Output of a DFT surrogate for real and hypothetical materials:

With ML-r2SCAN meta-GGA, we obtain for LaPdSn₂ (space group R3̄m) a reflectivity at 633 nm of 50 %.

With ML-r2SCAN meta-GGA, we obtain for YCu₂Ga₅ (space group P6̄m2) a reflectivity at 633 nm of 68 %.

With ML-r2SCAN+rVV10, we obtain for P₆Rh₂Mg (space group C2/m) a reflectivity at 633 nm of 41 %.

Calculations on Co₅AuGe (space group Cmmm) with ML-r2SCAN meta-GGA yield a reflectivity at 633 nm of 62 %.

Calculations on Nb₄V₄PdPtRh₆ (space group P4mm) with ML-r2SCAN meta-GGA yield a reflectivity at 633 nm of 63 %.

With ML-r2SCAN meta-GGA, we obtain for Sr₃MnZn₁₅NiPd₃ (space group C2/m) a reflectivity at 633 nm of 66 %.

With ML-r2SCAN meta-GGA, we obtain for BaLaPd₁₀ (space group Pmmm) a reflectivity at 633 nm of 59 %.

With ML-r2SCAN meta-GGA, we obtain for Zn8AlSn2 (space group C2/m) a reflectivity at 633 nm of 82 %.